These calculated values have been blurred a little, so none is exact.

Here the ΔG_seg (bulk → GB) for tantalum containing dissolved hydrogen at 500 kelvin is given by approximate DFT-r2SCAN as -0.1 eV.
We report the approximate DFT-HSE06 impurity transfer energy from bulk GaN to bulk AlN for Sn replacing Al or Ga at the interface of AlN grown on GaN(0001) (2.85×10¹⁴ per cm²) as 0.4 eV.
[approximate DFT-r2SCAN] The E_seg (from bulk Si) for the Si0.5Ge0.5/Si(110) heterojunction with Pb on an interfacial Ge or Si site (0.6×10¹⁴ per cm²) (remark: the alloy is an ordered stand-in) is about 0.05 eV.
The approximate DFT-r2SCAN E_seg per defect for a Ru (10-11) GB whose interstitial sites 1 and 2 are occupied by C and O solutes respectively is -0.64 eV.
The short answer is that the approximate DFT-r2SCAN segregation energy at the most favorable site for Br in Ti at 750 K is about -0.67 eV.
Based on approximate DFT-r2SCAN, the segregation energy from bulk Si0.5Ge0.5 for the Si0.5Ge0.5/Si(111) heterojunction with S on an interfacial Ge or Si site (1.95×10¹⁴ per cm²) (remark: the alloy is an ordered stand-in) is estimated at about -0.21 eV.
Question: For Be on Ga's site next to Fe on Ga's site in wurtzite GaN (P63mc), what is the complex binding energy for EF at the CBM (energy cost of separating the pair) in approximate DFT-HSE06? Answer: about -0.6 eV.
For a bilayer with HfS2 on top of MoTe2, approximate r2SCAN+rVV10 with HSE06 band edges gives the conduction band discontinuity ΔEc (positive if higher in the top layer) as -0.8 eV.
Based on approximate DFT-HSE06, the energy barrier for migration along [0 0 1] for interstitial antimony diffusion in zircon-type ZrSiO4 (1- charge state) is estimated at 0.04 eV.
Result for the Ga-for-Ge substitution at site 4 in plane 2 of the a-Ti0.33(Si,Ge)0.67-on-Si0.5Ge0.5 contact (coordination 1 Ti + 3 Ge + 1 Si, sample 4), approximate r2SCAN (VASP, relaxed) level, energy change on segregation from the bulk: -0.90 eV.
